Learned estimates of DFT results for materials that may not exist.

Crystal	Space group	Theory	Hydrostatic bulk modulus [GPa]
IrSnTa2	R32	ML-r²SCAN	215
ScInAg2Se4	P2/m	ML-r²SCAN	65
In2Ti15Sb	Immm	ML-r²SCAN	107
Mo3V3Si2	R32	ML-r²SCAN	240
ScRhSn	P4/nmm	ML-r²SCAN	107
Ru7Ag2Sc2Y	R-3m	ML-r²SCAN	176
V2MnFe3Si2	Pn-3m	ML-r²SCAN	269
Mn2GeSnO6	R3	ML-r2SCAN+U	183
As10Se14ICl	P1	ML-r2SCAN+rVV10	17
ZnNiCrO4	Imma	ML-r2SCAN+U	191
GaRh4Pr	P6/mmm	ML-r²SCAN	170
NiSb2O6	P42/mnm	ML-r²SCAN	200
SnF4	Cmmm	ML-r2SCAN+rVV10	32
Al7Ag2La2Sr	R-3m	ML-r²SCAN	73
Al10Os2Lu	Cmcm	ML-r²SCAN	130
CuBaAsS3	P21/m	ML-r2SCAN+rVV10	46
Ag2ZnMnO6	C2/c	ML-r2SCAN+U	109
Ga35Zn8Zr2	C2221	ML-r²SCAN	72
IrLi2Si3	P63/mmc	ML-r2SCAN+rVV10	120
Rb2LuO3	Cmce	ML-r2SCAN+U	41
Ca4ZnO8	C2/m	ML-r2SCAN+U	100
VNa3O4	C2	ML-r²SCAN	46
Y2Ba4Sn3O2	I4/mmm	ML-r²SCAN	43
YLaH2S2	P-1	ML-r²SCAN	78